Estimates for ideal, clean interfaces

Ag(110) (Fm-3m)/Ir3Si(110) (I4/mcm) interface by ML-r²SCAN+rVV10 => work of separation 3.02 J/m²
Cs(110) (Im-3m)/InP(110) (F-43m) interface by ML-r²SCAN+rVV10 (remark: this method failed a lab check: work of separation) => work of separation 0.79 J/m²
NbSe2(0001) (P6_3/mmc)/Nb3Pt(111) (Pm-3n) interface by ML-r²SCAN+rVV10 => work of separation 2.43 J/m²
AuSn4(110) (Ccce)/NbRu(110) (P4/mmm) interface by ML-r²SCAN+rVV10 => work of separation 2.71 J/m²
Pb(001)–corundum-type In2O3(01−12) interface by ML-r²SCAN+rVV10 (remark: this method failed a lab check: a work of adhesion's change between two substrates) => work of separation 0.92 J/m²
Ir2P(100) (Fm-3m)/Cu2ZnGeSe4(001) (I-42m) interface by ML-r²SCAN+rVV10 (remark: this method failed a lab check: work of separation) => work of separation 1.95 J/m²
CuPd(110) on Ta-ended TaN(0001) (ε-TaN structure) by ML-r²SCAN+rVV10 (remark: this method has passed no lab check, and failed one on pairs that react) => work of separation 5.16 J/m²
ZrSi2(021) (Cmcm)/MgI2(0001) (P-3m1) interface by ML-r²SCAN+rVV10 (remark: this method failed a lab check: work of separation) => work of separation 0.27 J/m²
Fd-3m ZrMo2(111) on I4/mcm Hf2Ge(112) by ML-r²SCAN+rVV10 => work of separation 5.29 J/m²
Cr3Si(100) (Pm-3n)/TiO(20-1) (C2/m) interface by ML-r²SCAN+rVV10 => work of separation 3.03 J/m²
Zr5Te6(11-20) (P-3m1)/CuInSe2(110) (I-42d) interface by ML-r²SCAN+rVV10 (remark: this method failed a lab check: work of separation) => work of separation 1.05 J/m²
Pd20Te7(01-12) (R-3)/Cu2CdSiS4(010) (Pmn2_1) interface by ML-r²SCAN+rVV10 (remark: this method failed a lab check: work of separation) => work of separation 0.86 J/m²